Na4Mn3PBr6F6 (C2/m) by ML-r²SCAN+U+rVV10 -> effective mass of holes 3.8 m_0
Ag2CdSiSeS3 (Cm) by ML-r²SCAN+rVV10 -> effective mass of holes 1.00 m_0
BaNdIO6 (P312) by ML-r2SCAN -> effective mass of holes 5.6 m_0
PbMgMnO4 (P2_1/m) by ML-r²SCAN+U -> effective mass of holes 2.97 m_0
YCaNbO6 (P312) by ML-r²SCAN+U -> effective mass of holes 3.7 m_0
Bi3Te4O10Cl5 (C2/m) by ML-r²SCAN+rVV10 -> effective mass of holes 2.30 m_0
AgPtO2Br (P21/m) by ML-r²SCAN+rVV10 -> effective mass of holes 1.93 m_0
PbIn2F4 (I4/mmm) by ML-r²SCAN+rVV10 -> effective mass of holes 0.94 m_0
KBN4O8 (P2_1) by ML-r2SCAN -> effective mass of holes 15.6 m_0
Bi2B4O9 (Pbam) by ML-r2SCAN -> effective mass of holes 2.27 m_0
Ba8As4O17 (P1) by ML-r2SCAN -> effective mass of holes 10.4 m_0
BaSr6AgSb5 (P6_3mc) by ML-r²SCAN+rVV10 -> effective mass of holes 0.45 m_0
Sr2US4I (C2/m) by ML-r²SCAN+rVV10 -> effective mass of holes 7.5 m_0
LiCrGe2O6 (C2/c) by ML-r²SCAN+U -> effective mass of holes 8.8 m_0
Ag2CdBr4 (I-42m) by ML-r²SCAN+rVV10 -> effective mass of holes 1.57 m_0
Sr2SbH (P4/nmm) by ML-r²SCAN+rVV10 -> effective mass of holes 0.51 m_0
Sb2B3N3TeBr (P321) by ML-r²SCAN+rVV10 -> effective mass of holes 0.47 m_0
Ba2OTe (Pmn21) by ML-r²SCAN+rVV10 -> effective mass of holes 0.89 m_0
Nd3Au3Sb4 (I-43d) by ML-r2SCAN -> effective mass of holes 1.24 m_0
Rb2FeMoBr2F6 (P-1) by ML-r²SCAN+U -> effective mass of holes 7.8 m_0
Ca2TiS4 (Fddd) by ML-r2SCAN -> effective mass of holes 1.25 m_0
C10H15N5O4 (P21) by ML-r²SCAN+rVV10 -> effective mass of holes 10.2 m_0
Rb2PuNpO7 (P-43n) by ML-r²SCAN+U -> effective mass of holes 4.1 m_0
Al(TeO3)F (P-1) by ML-r2SCAN -> effective mass of holes 1.84 m_0